Surrogate-model predictions

Formula & Symmetry & Case & Method & Remark & Result \\
\hline
monoclinic HfO2 & P21/c & La on Hf's site next to Se on O's site & surrogate HSE06 & - & energy lowering upon pairing, La_Hf(-1) + Se_O(+2) → La_Hf–Se_O(+1) 1.01 eV \\
Hf0.5Zr0.5O2 in hafnia's polar orthorhombic form, with Hf and Zr in alternate (001) planes & - & complex of oxygen substituting for hafnium and tantalum on the hafnium site & ML-estimated HSE06 & shallow levels aren't counted & 0/-1 ionization level above the VBM 3.05 eV \\